Estimates for ideal, clean interfaces

TiAl(101) (P4/mmm) deposited on RbAgO(110) (I4/mmm) was studied in ML-estimated r2SCAN+rVV10 (remark: this method failed a lab check: work of separation), where its work of separation equals 1.3 J/m².
Within ML-estimated r2SCAN+rVV10, Ta(100) (Im-3m) deposited on InI(001) (Cmcm) (remark: this method failed a lab check: work of separation) is found to have a work of separation of 1.6 J/m².
Te₂O₅(001) (P2₁) deposited on Li₂O(111) (Fm-3m) was studied in ML-estimated r2SCAN+rVV10, where its work of separation equals 0.5 J/m².
ZrTe₂(0001) (P-3m1) deposited on Ni₃Si(110) (Pm-3m) was studied in ML-estimated r2SCAN+rVV10, where its work of separation equals 1.8 J/m².
I4/mmm Pt2Si(100) on Fddd TiSi2(001) was studied in ML-estimated r2SCAN+rVV10, where its work of separation equals 3.4 J/m².
CoAl(110) on Sr-ended SrVO3(001) (cubic perovskite structure) was studied in ML-estimated r2SCAN+rVV10 (remark: this method has passed no lab check, and failed one on pairs that react), where its work of separation equals 1.1 J/m².
Within ML-estimated r2SCAN+rVV10, MoSi₂(101) (I4/mmm) deposited on RbCaF₃(110) (Pm-3m) (remark: this method failed a lab check: work of separation) is found to have a work of separation of 0.8 J/m².
Within ML-estimated r2SCAN+rVV10, Ti-terminated Mn5Si3-type Ti₅Si₃(10−11) with a Ce(001) overlayer (remark: this method has passed no lab check, and failed one on pairs that react) is found to have a work of separation of 2.9 J/m².
Within ML-estimated r2SCAN+rVV10, AlN(0001)A (P6₃mc) deposited on Cs₂O(0001) (R-3m) is found to have a work of separation of 0.7 J/m².
Within ML-estimated r2SCAN+rVV10, SiO₂(101) (I-42d) deposited on K₂SiF₆(111) (Fm-3m) is found to have a work of separation of 0.3 J/m².
Within ML-estimated r2SCAN+rVV10, Ni₂Si(101) (Pnma) deposited on ScAl₃(110) (Pm-3m) is found to have a work of separation of 3.4 J/m².
Mg₃Sb₂(0001) (P-3m1) deposited on RuGa₂(001) (Fddd) was studied in ML-estimated r2SCAN+rVV10, where its work of separation equals 1.7 J/m².